Values estimated by a neural network for real and hypothetical materials.

Compound & Theory & Remark & Work of separation [J/m²] \\
\hline
KMgF$_3$(110)/Li(110) interface & ML-r2SCAN+rVV10 & this method failed a lab check & 0.65 \\
Ca(001) on Mo-ended Mo2B(001) (CuAl2 structure) & ML-r2SCAN+rVV10 & this method failed a lab check & 2.08 \\
Pd(111) on Ta2Si(101) (CuAl2 structure) & ML-r2SCAN+rVV10 & this method failed a lab check & 4.88 \\
La(111) on Pt2Si(112) (ThH2 structure) & ML-r2SCAN+rVV10 & this method failed a lab check & 3.47 \\
CuPd(110) on Ca-ended CaZrO3(010) (orthorhombic perovskite structure) & ML-r2SCAN+rVV10 & this method failed a lab check & 1.21 \\
α-cristobalite-structured SiO$_2$(001)/Ag(111) interface & ML-r2SCAN+rVV10 & this method failed a lab check & 1.28 \\
CaF$_2$(111)/Zn(0001) interface & ML-r2SCAN+rVV10 & this method failed a lab check & 0.33 \\
Ag(111) on Ca-ended CaZrO3(010) (orthorhombic perovskite structure) & ML-r2SCAN+rVV10 & this method failed a lab check & 0.78 \\
Al(001) on C(0001) (graphite structure) & ML-r2SCAN+rVV10 & this method failed a lab check & 0.33 \\
β-silicon nitride-structured Si$_3$N$_4$(10$\bar{1}$0)/Ir(111) interface & ML-r2SCAN+rVV10 & this method failed a lab check & 2.42 \\
brookite-structured TiO$_2$(110)/Co(0001) interface & ML-r2SCAN+rVV10 & this method failed a lab check & 1.18 \\
Ta$_2$O$_5$(110)/Ni(111) interface & ML-r2SCAN+rVV10 & this method failed a lab check & 1.39 \\
BeAl$_2$O$_4$(100)/Pb(001) interface & ML-r2SCAN+rVV10 & this method failed a lab check & 0.81 \\
Ni$_2$Si(101)/Al$_3$Sc(111) interface & ML-r2SCAN+rVV10 & this method failed a lab check & 3.27 \\
MoC(10$\bar{1}$1)/Ni(111) interface & ML-r2SCAN+rVV10 & this method failed a lab check & 4.10 \\
PtCoO$_2$(01$\bar{1}$2)/Sn(100) interface & ML-r2SCAN+rVV10 & this method failed a lab check & 1.55 \\
Bi(0001) on BiOCl(001) (matlockite structure) & ML-r2SCAN+rVV10 & this method failed a lab check & 0.28 \\
CaCO$_3$(10$\bar{1}$4)/Os(0001) interface & ML-r2SCAN+rVV10 & this method failed a lab check & 0.81 \\
W$_5$Si$_3$(101)/Pt(111) interface & ML-r2SCAN+rVV10 & this method failed a lab check & 4.76 \\
Sn(100) on N-ended Ta2N(0001) (ε-Fe2N structure) & ML-r2SCAN+rVV10 & this method failed a lab check & 0.94 \\
corundum-structured In$_2$O$_3$(0001)/Sn(100) interface & ML-r2SCAN+rVV10 & this method failed a lab check & 1.02 \\
Al(111) on MoC(10−10) (tungsten carbide structure) & ML-r2SCAN+rVV10 & this method failed a lab check & 3.57 \\
Pt(001) on NiGe(111) (MnP structure) & ML-r2SCAN+rVV10 & this method failed a lab check & 3.72 \\
Cu(111) on TiO2(110) (brookite structure) & ML-r2SCAN+rVV10 & this method failed a lab check & 0.85 \\
Ti$_5$Si$_3$(10$\bar{1}$0)/RuAl(110) interface & ML-r2SCAN+rVV10 & this method failed a lab check & 4.34 \\
PbF$_2$(110)/In(101) interface & ML-r2SCAN+rVV10 & this method failed a lab check & 0.37 \\
Ta(110) on LiNbO3(11−20) (lithium niobate structure) & ML-r2SCAN+rVV10 & this method failed a lab check & 2.73 \\
TiAl(101) on ZrSiO4(101) (zircon structure) & ML-r2SCAN+rVV10 & this method failed a lab check & 1.59 \\
Rh(001) on ZrSi(210) (FeB structure) & ML-r2SCAN+rVV10 & this method failed a lab check & 4.94 \\
α-silicon nitride-structured Si$_3$N$_4$(10$\bar{1}$0)/Ta(110) interface & ML-r2SCAN+rVV10 & this method failed a lab check & 3.61 \\
TiAl-terminated Ti$_3$AlC(001)/In(101) interface & ML-r2SCAN+rVV10 & this method failed a lab check & 1.95 \\
KBr(110)/Ru(0001) interface & ML-r2SCAN+rVV10 & this method failed a lab check & 0.58 \\